The (100) facet of orthorhombic CoTiTe (No. 61) was studied in an ML model of the study of adsorption in HSE06 (starting from r2SCAN's structures), where its E_ads(S) from HSE06 equals -1.6 eV.
Within ML-HSE06, rhombohedral Cs₄Ca₃ZnF₁₂ (No. 166) is found to have an estimated band-gap energy of 8.1 eV.
Within ML-r2SCAN+rVV10, NaErS₂(0001) [R3̄m]/MgPdF₆(011̄2) [R3̄] (remark: this method failed a lab check) is found to have an ideal work of separation of 0.7 J/m^2.
Within ML-r2SCAN, the (210) surface of SrScCrO4 (Pnma) is found to have an E_surf of 1.3 J/m^2.
MnSi on β-Ga2O3(010) was studied in ML-r2SCAN, where its interfacial energy equals 2.4 J/m^2.
Within ML-r2SCAN, a crystalline Pd₃Zr gate electrode on a-Al₂O₃ (remark: a learned potential made the glass) is found to have an unrelaxed work of separation of 2.6 J/m^2.
Within ML-r2SCAN, orthorhombic CaPa₂IrO₈ (No. 65) is found to have a formation energy per atom of -3.0 eV per atom.
Within ML-r2SCAN+rVV10, Cmc21 Mg2PN3(100) on P-4m2 AlInP2(112) [zincblende (110)] (remark: this method failed a lab check) is found to have an ideal work of separation of 0.8 J/m^2.
trigonal Mg₂NiSn₃F₁₈ (No. 163) was studied in ML-r2SCAN, where its estimated band-gap energy equals 3.5 eV.
Sn(100) [I4₁/amd]/FeP₂(001) [Pnnm] was studied in ML-r2SCAN+rVV10 (remark: this method failed a lab check), where its ideal work of separation equals 1.9 J/m^2.
Within ML-r2SCAN, the (110) surface of MnAuSn (F-43m) is found to have a work function Φ of 4.5 eV.
Al3Rh4Au2N3 (C2/m) was studied in ML-r2SCAN, where its Drude plasma energy ħΩ_p equals 3.8 eV.
Within ML-r2SCAN, quasi-harmonic to first order, Sc3GaB (Pm-3m) is found to have an α_V/3 at 300 K (r2SCAN) of 9 10⁻⁶/K.
Within ML-r2SCAN, YGa6 on Ge(110) is found to have an interfacial energy of 0.2 J/m^2.
an In₀.₃₁₂₅Al₀.₆₈₇₅As₀.₂₅P₀.₇₅/InP heterostructure (substrate: GaAs(001)) was studied in ML-HSE06 + spin-orbit coupling (remark: this method failed a lab check), where its band offset VBM(In₀.₃₁₂₅Al₀.₆₈₇₅As₀.₂₅P₀.₇₅) − VBM(InP) equals -0.4 eV.
The (001) surface of Pr10VTc2Hg6C (Cmcm) was studied in ML-r2SCAN, where its work function Φ equals 3.0 eV.
Within ML-r2SCAN on a learned potential's paths, Al vacancy (Va_Al) diffusion in hexagonal Ta₂AlC (No. 194) (path: the easiest) is found to have a diffusion barrier of 0.7 eV.
La2PbSe5 (Pbam) was studied in ML-HSE06, where its estimated band-gap energy equals 0.0 eV.
Within ML-HSE06, orthorhombic H₂CdSiO₄ (No. 31) is found to have an electronic part of the relative permittivity (ε_el) of 2.8.
Y10NiPd (P-31m) was studied in ML-r2SCAN, where its compression modulus equals 45 GPa.
Within ML-r2SCAN+rVV10, the (104) facet of tetragonal HfCuZn₂ (No. 129) is found to have an E_surf of 1.9 J/m^2.
monoclinic Li₃TaOSe₂S (No. 8) (at a temperature of 300 K) was studied in ML-r2SCAN, where its lattice thermal conductivity without isotope scattering equals 4 W/m·K.
Within ML-r2SCAN, the (100) facet of orthorhombic ZrPtPd₂ (No. 59) is found to have an E_surf of 1.8 J/m^2.
CaPtGa2O5 (Cmcm) was studied in ML-r2SCAN, where its estimated band-gap energy equals 1.3 eV.